Estimated by a model fitted to DFT

* alpha-quartz SiO2 (P3221), C on Si's site next to interstitial Li: ML-predicted HSE pairing energy ((C(Si)-Li(i))[+2] formed from C(Si)[+1] + Li(i)[+1], positive if bound) -0.51 eV